- RuZnGe4 (I4/mcm): ML-r²SCAN G 76 GPa
- BaTmGa4O7 (#4): ML-r²SCAN+U effective hole mass 4.6 m_e
- LiBe2GaTe4 (#82): ML-r²SCAN+rVV10 formation energy -0.55 eV/atom
- Cu2NiGeO5 (#12), (11-1) surface: ML-r²SCAN ionization potential (IP) 5.66 eV
- glassy Sn0.61B0.31Zn0.08O1.76: ML-r²SCAN (remark: a learned potential made the glass) dielectric constant κ (static) 11.8
- glassy Ag0.44Te0.33Si0.19Se0.04: ML-r²SCAN (remark: a learned potential made the glass) dielectric constant κ (static) 19.7
- Ge9Si (#63): ML-HSE06 optical dielectric constant 14.2
- Na2Mg6Ta4Se2O21 (#3): ML-r²SCAN electron effective mass m* 3.6 m_e
- SiO2 covered by Ta3Bi: ML-r²SCAN (remark: a learned potential made the glass; this method failed a lab check) gate electrode EWF 4.24 eV
- LiAl8Ag7Te16 (I-42d): ML-r²SCANh static dielectric constant κ 8.9
- Sr(111) deposited on Pd2Si(0001): ML-r²SCAN+rVV10 (remark: this method failed a lab check) interfacial cleavage energy 2.20 J/m^2
- C (carbon) (#194), dilute Au impurity: ML-r²SCAN+rVV10 enthalpy of dissolution of the solute from its elemental form 7.25 eV